Machine-learning estimates for materials that may not exist (not calculations):

ML-r²SCAN+rVV10 predicts that glassy GeSeS (atomic ratio Ge:Se:S = 27:36:37) (remark: a learned potential made the glass) has a density of 3.34 g/cm³.
ML-HSE predicts that N on O's site in CuInO2 (P63/mmc) (remark: further charges may be stable) has a transition level above valence band (0/-1) of 0.56 eV.
ML-r²SCAN+rVV10 with HSE06 band edges gives palladium substituting for cadmium in Cd3 S2 Se1 (Fdd2) (in the growth limit that most favours this defect) (remark: further charges may be stable) a formation energy with Fermi level in mid gap of 1.46 eV.
ML-r²SCAN and r²SCAN+rVV10 predicts that K3 Na3 S12 Sb2 Sc4 (P-3m1) has an electronic permittivity of 6.22.
ML-r²SCAN gives AgReO4 (silver(I) perrhenate) (R-3) a hole mass of 7.0 m_e.
ML-r²SCAN predicts that a neutral oxygen monovacancy in Mn2 O1 Ti4 (Fd-3m) (O-rich conditions) has a formation energy of 6.29 eV.
ML-r²SCAN on a learned potential's paths predicts that H migration by the vacancy mechanism in C5H8AgBrN2 (C2/m) (charge: 3, path: the easiest) has a migration barrier of 0.50 eV.
ML-r²SCAN+rVV10 gives glassy Si–Al–Mg–Ga–O (15.3 at.% Si, 11.5 at.% Al, 6.9 at.% Mg, 4.6 at.% Ga and 61.7 at.% O) (remark: a learned potential made the glass) a Young's modulus of 97 GPa.
ML-r²SCAN with HSE06 band edges predicts that nitrogen substituting for oxygen in Nb2O5 (niobia) (C2/c) (in the growth limit that most favours this defect) (remark: further charges may be stable) has a formation energy with Fermi level in mid gap of 2.35 eV.
ML-HSE gives Li2 O6 Rh1 Ru1 (R3) a predicted band gap of 0.39 eV.
ML-r²SCAN gives B1 Hg1 Ta3 (P42/mcm) a predicted band gap of 0.00 eV.
ML-HSE06 + spin-orbit coupling gives In0.8125Ga0.1875As/AlAs0.5Sb0.5 on InP(110) (remark: this method failed a lab check) a hole barrier from the first layer into the second of 0.15 eV.
ML-r²SCAN+rVV10 with HSE06 band edges predicts that the ZrO2 (001) (tetragonal zirconia structure)–Sn (100) interface has an electron barrier of 1.07 eV.
ML-r²SCAN gives amorphous Nb53Hf47 oxynitride with 54% N (remark: a learned potential made the glass) a static dielectric constant of 28.7.
ML-r²SCAN+rVV10 gives Ba4OF6 (P63mc) a hole mass of 20.0 m_e.
ML-r²SCAN+rVV10 predicts that Be1 Mg1 O2 (I-42d) has an electron effective mass of 0.46 m_e.
an ML model of a learned potential predicts that glassy Si–La–O–N (30.3 at.% Si, 6.2 at.% La, 50.8 at.% O and 12.7 at.% N) has a density of 3.20 g/cm³.
ML-r²SCAN and HSE06 predicts that Cl5 Cs1 Eu1 Ga1 H1 (P222) has an electronic permittivity of 2.76.
ML-r²SCAN gives the (111) surface of ScIrAg (Cmcm) an adsorption energy of CO by r2SCAN of -2.32 eV.
ML-r²SCAN+rVV10 gives Ce1 Na2 O4 Pb1 (P2/m) an electron effective mass of 24.0 m_e.
ML-r²SCAN predicts that Al4 Co1 Fe1 Mn2 (C2/m) has a predicted band gap of 0.00 eV.
ML-r²SCAN+rVV10 with HSE06 band edges predicts that InGaP2 (100) [P-4m2] [zincblende (110)] contacted by Mo (110) [Im-3m] (remark: this method failed a lab check) has an electron barrier of 0.59 eV.
ML-r²SCAN gives La2In6Ag15C (Cmcm) a shear modulus of 28.7 GPa.
ML-r²SCAN predicts that glassy Al–Si–O–N (23.1 at.% Al, 17.4 at.% Si, 39.2 at.% O and 20.2 at.% N) (remark: a learned potential made the glass) has a formation energy of -2.32 eV/atom.